Surrogate-model predictions

## P63mc GaN(0001)A on Fm-3m ZrO2(111)
ML-estimated r²SCAN+rVV10 results
ideal work of separation: 2.51 J/m²

## orthorhombic Nb$_2$B$_3$ (010)/rock-salt ThP (100) stack
ML-estimated r²SCAN+rVV10 results
ideal work of separation: 2.51 J/m²

## Co (0001) on a B-ended ScB$_2$ (11$\bar{2}$1) substrate
ML-estimated r²SCAN+rVV10 results
remark: this method has passed no lab check, and failed one on pairs that react
ideal work of separation: 4.62 J/m²

## Pnma NdBO3(011) on P42/mnm MnF2(101)
ML-estimated r²SCAN+rVV10 results
ideal work of separation: 1.02 J/m²

## cubic LuRh$_2$ (100)/fcc Cu (111) stack
ML-estimated r²SCAN+rVV10 results
ideal work of separation: 3.31 J/m²

## cubic PbS (111)/zircon-type GdVO$_4$ (100) stack
ML-estimated r²SCAN+rVV10 results
ideal work of separation: 0.32 J/m²

## cubic VH$_2$ (110)/WC-type MoP (10$\bar{1}$0) stack
ML-estimated r²SCAN+rVV10 results
ideal work of separation: 2.7 J/m²

## cubic GaN (100)/cubic Li$_2$Te (110) stack
ML-estimated r²SCAN+rVV10 results
ideal work of separation: 1.73 J/m²

## hexagonal Be (10$\bar{1}$1)/cubic LaMg$_2$ (111) stack
ML-estimated r²SCAN+rVV10 results
ideal work of separation: 2.3 J/m²

## rhombohedral CsGeI$_3$ (11$\bar{2}$0)/tetragonal RbN$_3$ (112) stack
ML-estimated r²SCAN+rVV10 results
ideal work of separation: 0.19 J/m²

## tetragonal TaP (103)/MAX-phase Zr$_2$InN (10$\bar{1}$0) stack
ML-estimated r²SCAN+rVV10 results
ideal work of separation: 2.24 J/m²

## orthorhombic Pt$_2$Ge$_3$ (001)/D0a TaNi$_3$ (001) stack
ML-estimated r²SCAN+rVV10 results
ideal work of separation: 3.36 J/m²

## L12 ScRh$_3$ (100)/orthorhombic SrBi$_2$Ta$_2$O$_9$ (100) stack
ML-estimated r²SCAN+rVV10 results
remark: this method failed a lab check: work of separation
ideal work of separation: 2.89 J/m²

## orthorhombic YSi (111)/orthorhombic ScGe (010) stack
ML-estimated r²SCAN+rVV10 results
ideal work of separation: 1.66 J/m²

## hexagonal Sm (0001)/cubic BaNbO$_3$ (111) stack
ML-estimated r²SCAN+rVV10 results
ideal work of separation: 2.73 J/m²

## bcc Mo (110)/tetragonal Hf$_2$Si (001) stack
ML-estimated r²SCAN+rVV10 results
ideal work of separation: 4.63 J/m²

## orthorhombic YGe$_3$ (010)/cubic ZrOS (110) stack
ML-estimated r²SCAN+rVV10 results
remark: this method failed a lab check: work of separation
ideal work of separation: 1.65 J/m²

## tetragonal HfO$_2$ (100)/tetragonal SrCu$_2$O$_2$ (100) stack
ML-estimated r²SCAN+rVV10 results
ideal work of separation: 1.26 J/m²

## Cmcm ZrGe2(010) on Pmmn TaNi3(001)
ML-estimated r²SCAN+rVV10 results
ideal work of separation: 3.72 J/m²

## Sn (100) on a MgWO$_4$ (010) substrate
ML-estimated r²SCAN+rVV10 results
remark: this method failed a lab check: a work of adhesion's change between two substrates
ideal work of separation: 0.37 J/m²

## hexagonal ZnO (11$\bar{2}$0)/cubic FeS$_2$ (100) stack
ML-estimated r²SCAN+rVV10 results
ideal work of separation: 1.89 J/m²

## Im-3m Na(111) on F-43m SiC(111)B
ML-estimated r²SCAN+rVV10 results
remark: this method failed a lab check: work of separation
ideal work of separation: 2.18 J/m²

## P21/m TaSe3(001) on Fm-3m K2PtCl6(110)
ML-estimated r²SCAN+rVV10 results
remark: this method failed a lab check: work of separation
ideal work of separation: 0.21 J/m²

## tetragonal CoPt (001)/orthorhombic BaNb$_2$O$_6$ (010) stack
ML-estimated r²SCAN+rVV10 results
remark: this method failed a lab check: work of separation
ideal work of separation: 1.25 J/m²

## hexagonal Sc$_5$Ge$_3$ (10$\bar{1}$0)/fcc Ag (100) stack
ML-estimated r²SCAN+rVV10 results
ideal work of separation: 2.31 J/m²

## tetragonal TaAs (001)/trigonal CaSb$_2$O$_6$ (10$\bar{1}$2) stack
ML-estimated r²SCAN+rVV10 results
remark: this method failed a lab check: work of separation
ideal work of separation: 2.89 J/m²

## Tl(0001) on IrSi(011) (MnP structure)
ML-estimated r²SCAN+rVV10 results
remark: this method has passed no lab check, and failed one on pairs that react
ideal work of separation: 1.47 J/m²

## monoclinic NbSe$_3$ (001)/InSe (0001) [P6$_3$/mmc] stack
ML-estimated r²SCAN+rVV10 results
remark: this method failed a lab check: work of separation
ideal work of separation: 0.27 J/m²

## Ir (111) on a CaO (110) substrate
ML-estimated r²SCAN+rVV10 results
remark: this method failed a lab check: a work of adhesion's change between two substrates
ideal work of separation: 1.67 J/m²

## monoclinic Ni$_3$Sn$_4$ (100)/L12 HfIr$_3$ (100) stack
ML-estimated r²SCAN+rVV10 results
ideal work of separation: 4.09 J/m²

## β-Ta$_2$N (11$\bar{2}$$\bar{1}$)/cubic TiIr$_3$ (111) stack
ML-estimated r²SCAN+rVV10 results
ideal work of separation: 4.95 J/m²

## cubic FeNi$_3$ (111)/cubic CeO$_2$ (111) stack
ML-estimated r²SCAN+rVV10 results
remark: this method failed a lab check: work of separation
ideal work of separation: 1.98 J/m²